Surrogate-model predictions

| Formula | Theory | Remark | Work of separation [J m-2] |
|---|---|---|---|
| orthorhombic NdRhO3(001) covered by trigonal Cs2PtC2(10-10) | ML-r²SCAN+rVV10 | - | 0.7 |
| orthorhombic Cs2P3(001) covered by SiO2(001) (P4_12_12) | ML-r²SCAN+rVV10 | - | 0.7 |
| tetragonal SnO2(110) covered by orthorhombic TaB(111) | ML-r²SCAN+rVV10 | this method failed a lab check: work of separation | 2.4 |
| rhombohedral InGaZnO4(11-20) covered by cubic Li(110) | ML-r²SCAN+rVV10 | this method failed a lab check: work of separation | 2.6 |
| tetragonal Gd2BiO2(001) covered by trigonal Ag2F(10-10) | ML-r²SCAN+rVV10 | - | 3.2 |
| orthorhombic AlGaN2(010) [wurtzite (10-10)] covered by cubic GdSb(100) | ML-r²SCAN+rVV10 | this method failed a lab check: work of separation | 1.5 |
| C2/c ZnSiO3(100) on Pnma Sr2Si(100) | ML-r²SCAN+rVV10 | - | 2.5 |
| orthorhombic Ru4Si3(001) covered by hexagonal Ta2AlC(0001) | ML-r²SCAN+rVV10 | - | 5.3 |
| hexagonal WN(0001) covered by hexagonal Ti5Si3(0001) | ML-r²SCAN+rVV10 | - | 5.9 |
| orthorhombic LiC(011) covered by tetragonal IrO2(110) | ML-r²SCAN+rVV10 | this method failed a lab check: work of separation | 2 |
| cubic InP(111)A covered by trigonal La2O2S(0001) | ML-r²SCAN+rVV10 | - | 1.3 |
| tetragonal NiSi3P4(102) covered by trigonal Ta2N(10-10) | ML-r²SCAN+rVV10 | this method failed a lab check: work of separation | 2.8 |
| P63mc AlN(0001)B on 6H SiC(0001)A | ML-r²SCAN+rVV10 | - | 7.1 |
| C2/c Ta6S(001) on I-42m NiSi3P4(102) | ML-r²SCAN+rVV10 | this method failed a lab check: work of separation | 4.4 |
| Ni(111) deposited on TaB(101) | ML-r²SCAN+rVV10 | this method has passed no lab check, and failed one on pairs that react | 4.2 |
| orthorhombic CaSnO3(010) covered by cubic Ti3AlN(110) | ML-r²SCAN+rVV10 | this method failed a lab check: work of separation | 4.6 |
| hexagonal Ti3AlC2(0001) covered by tetragonal TaAs(103) | ML-r²SCAN+rVV10 | - | 3.8 |
| cubic Ba3SnO(110) covered by hexagonal Ta2GaC(0001) | ML-r²SCAN+rVV10 | - | 1.5 |
| tetragonal MnPt(110) covered by cubic InTe(100) | ML-r²SCAN+rVV10 | - | 1.8 |
| cubic K2O(110) covered by tetragonal Ta5Si3(110) | ML-r²SCAN+rVV10 | this method failed a lab check: work of separation | 2.2 |
| R-3m RbTbS2(10-14) on Pnma LaScO3(111) | ML-r²SCAN+rVV10 | - | 1.1 |